Estimated by a model fitted to DFT

α-aluminum oxide, Cu$_{i}$–Sn$_{Al}$ | ML-HSE06 hybrid DFT | binding energy of the complex for E$_F$ at the VBM (positive if bound): -1.39 eV
wurtzite gallium nitride (P6$_3$mc), O$_{N}$–K$_{Ga}$ | ML-predicted HSE06 hybrid DFT | binding energy of the complex for E$_F$ at the VBM (positive if bound): 0.76 eV
4H-silicon carbide, vanadium interstitial neighboring C-site Se | ML-predicted HSE06 hybrid DFT | binding energy of the complex for Se$_{C}$[2+] + vanadium$_{i}$[+] → (Se$_{C}$–vanadium$_{i}$)[3+] (positive if bound): -0.67 eV
o-hafnia (Pca2$_1$), Ni$_{i}$–Ca$_{Hf}$ | surrogate HSE06 hybrid DFT | binding energy of the complex for neutral pair from neutral constituents (positive if bound): 4.6 eV
diamond cubic Si (Fd-3m), Pd on Si's site next to interstitial Mn | ML-estimated HSE06 hybrid DFT | binding energy of the complex for Pd$_{Si}$[0] + Mn$_{i}$[2+] → (Pd$_{Si}$–Mn$_{i}$)[2+] (positive if bound): 0.93 eV